In4Ni3Rh (Pmmm, #47); ML-DFT (r2SCAN); mean acoustic wave velocity: 2.42 km s⁻¹
Ni2BRu3Rh2 (P-1, #2); ML-DFT (r2SCAN); unscreened Drude ħω_p: 3.67 eV